Learned estimates of DFT results for known or invented materials:

Al2Mo2O9 (R-3)
functional: ML-HSE
high-frequency relative permittivity: 2.8

potassium metagallate (KGaO2) (Ima2)
functional: ML-HSE
high-frequency relative permittivity: 2.8

AlAsPS (P3m1)
functional: ML-HSE
high-frequency relative permittivity: 6.9

Al9Ba3Ga4Na3P16 (C2/m)
functional: ML-HSE
high-frequency relative permittivity: 7.9

NO3Sc3 (Pnma)
functional: ML-HSE
high-frequency relative permittivity: 5.1

NaBrO3 (P4/mbm)
functional: ML-r²SCAN
high-frequency relative permittivity: 2.7

I6InLiRb2 (P4mm)
functional: ML-HSE
high-frequency relative permittivity: 3.7

CrFeMnO4 (Imma)
functional: ML-HSE
high-frequency relative permittivity: 4.8

Ca2O12RaSrZr4 (P4/mmm)
functional: ML-r²SCAN
high-frequency relative permittivity: 4.3

CsGeMgRbTe4 (C2)
functional: ML-r²SCAN and r²SCAN+rVV10
high-frequency relative permittivity: 5.2

Ca2O6PaY (Immm)
functional: ML-PBE0
high-frequency relative permittivity: 3.5

K8HI4Br3 (R-3m)
functional: ML-r²SCAN
high-frequency relative permittivity: 2.6

Cl4K6S (P4/mnc)
functional: ML-HSE
high-frequency relative permittivity: 2.4

F12Se3TeU4 (C2/c)
functional: ML-r²SCAN+U+rVV10 and HSE06
high-frequency relative permittivity: 5.0

Ba2Sr2CuAsS3 (P63/mmc)
functional: ML-r²SCAN
electronic part of the relative permittivity at the r²SCAN level: 6.3

magnesium scandium selenide (MgSc2Se4) (Pmma)
functional: ML-r²SCAN
high-frequency relative permittivity: 7.0

Ga2MgTe4 (I-4)
functional: ML-r²SCAN
electronic part of the relative permittivity at the r²SCAN level: 7.6

AgInO8S2 (P-3m1)
functional: ML-HSE
high-frequency relative permittivity: 2.6

C19H17BrO2 (P2_1)
functional: ML-r²SCAN
electronic part of the relative permittivity at the r²SCAN level: 3.0

BaLaNb2O3N3 (Pmc21)
functional: ML-HSE
high-frequency relative permittivity: 6.5

H20C19N4O8 (Pn-3m)
functional: ML-r²SCAN and r²SCAN+rVV10
high-frequency relative permittivity: 2.7

O8SnSrV2 (C222_1)
functional: ML-HSE
high-frequency relative permittivity: 3.3

Li3S3SeTa (R3m)
functional: ML-HSE
high-frequency relative permittivity: 3.3

C14H15NO5 (P1)
functional: ML-HSE
high-frequency relative permittivity: 2.7

C2Na2Pt (P-3m1)
functional: ML-r²SCAN
electronic part of the relative permittivity at the r²SCAN level: 9

Nb4O11 (C2)
functional: ML-HSE
high-frequency relative permittivity: 4.8

As9Bi3Se20Si13 (P-1)
functional: ML-r²SCAN
electronic part of the relative permittivity at the r²SCAN level: 7.3

Ca2CoGe2O7 (C2/c)
functional: ML-HSE
high-frequency relative permittivity: 3.2

Ca3CdK4P16 (Cmc2_1)
functional: ML-HSE
high-frequency relative permittivity: 5.8

CuF6Sr (P-1)
functional: ML-HSE
high-frequency relative permittivity: 3.4

MgSc2S4 (P2/m)
functional: ML-r²SCAN
electronic part of the relative permittivity at the r²SCAN level: 6.4

Cu2O4Ti (C2/c)
functional: ML-r²SCAN+U and HSE06
high-frequency relative permittivity: 5.9